Values estimated by a neural network for possibly hypothetical materials

When Ca6TiO8 (space group Fm-3m) is calculated with ML-DFT-r2SCAN, the mean lattice thermal conductivity with one isotope of each element at 300 K by the Boltzmann equation in r2SCAN is 8.1 W/(m K).

We ran ML-r2SCAN+rVV10 on NiHfO₃ (space group R3̄, no. 148) and found that its mean lattice thermal conductivity with one isotope of each element at 300 K by the Boltzmann equation in r2SCAN is 9.2 W/(m K).

When Be₂Sr₄Sb₂S₃ (space group P3̄m1, no. 164) (temperature: 300) is calculated with ML-r2SCAN+rVV10, the mean lattice thermal conductivity with one isotope of each element at 300 K by the Boltzmann equation in r2SCAN is 5.2 W/(m K).

We ran ML-DFT-r2SCAN on In₃Al₂Y₂LaO₁₂ (space group Cm, no. 8) (at 300 K) and found that its isotopically pure lattice thermal conductivity is 4.1 W/(m K).

When Y₂MnSe₂S₂ (space group P1̄, no. 2) (at 300 K) is calculated with ML-DFT-r2SCAN, the isotopically pure lattice thermal conductivity is 2.08 W/(m K).

When CaSrTeS (space group Imm2, no. 44) (at 300 K) is calculated with ML-r2SCAN+rVV10, the isotopically pure lattice thermal conductivity is 4.2 W/(m K).

When HgMg₆O₈ (space group Fm3̄m, no. 225) (temperature: 300) is calculated with ML-DFT-r2SCAN, the mean lattice thermal conductivity with one isotope of each element at 300 K by the Boltzmann equation in r2SCAN is 7.7 W/(m K).

When FeSeO₄ (space group Pmn2₁, no. 31) (at 300 K) is calculated with ML-r2SCAN+U, the isotopically pure lattice thermal conductivity is 3.7 W/(m K).

When NaFe5O8 (space group F-43m) is calculated with ML-DFT-r2SCAN, the mean lattice thermal conductivity with one isotope of each element at 300 K by the Boltzmann equation in r2SCAN is 9.6 W/(m K).

When Ag2CdSiTe2Se2 (space group P1) (temperature: 300) is calculated with ML-DFT-r2SCAN, the mean lattice thermal conductivity with one isotope of each element at 300 K by the Boltzmann equation in r2SCAN is 0.53 W/(m K).

We ran ML-r2SCAN+rVV10 on Ga3InSe4 (space group P32) and found that its mean lattice thermal conductivity with one isotope of each element at 300 K by the Boltzmann equation in r2SCAN is 5.3 W/(m K).

We ran ML-DFT-r2SCAN on CsNaHfSe3 (space group C2/c) and found that its mean lattice thermal conductivity with one isotope of each element at 300 K by the Boltzmann equation in r2SCAN is 0.70 W/(m K).